Estimates for ideal, clean interfaces

TiSi2(001) (Fddd)/UO3(110) interface by ML-estimated r2SCAN+rVV10 (remark: this method failed a lab check: work of separation) -> interface separation energy 1.93 J/m2
YGe3(010)/Ta(100) interface by ML-estimated r2SCAN+rVV10 -> interface separation energy 4.4 J/m2
Pt2Ge(10-10)/ZnSnP2(110) interface by ML-estimated r2SCAN+rVV10 (remark: this method failed a lab check: work of separation) -> interface separation energy 2.01 J/m2
Fd-3m MgSc2S4(110) on Fddd Sc2S3(001) by ML-estimated r2SCAN+rVV10 -> interface separation energy 0.87 J/m2
V3B2(100)/Sr2TiO4(110) interface by ML-estimated r2SCAN+rVV10 (remark: this method failed a lab check: work of separation) -> interface separation energy 2.12 J/m2
CoGe(001)/CuTe(001) interface by ML-estimated r2SCAN+rVV10 -> interface separation energy 1.26 J/m2
YSi(001)/ZrOS(110) interface by ML-estimated r2SCAN+rVV10 (remark: this method failed a lab check: work of separation) -> interface separation energy 1.32 J/m2
body-centered cubic W(110)/MgB4(101) interface by ML-estimated r2SCAN+rVV10 (remark: this method failed a lab check: work of separation) -> interface separation energy 2.85 J/m2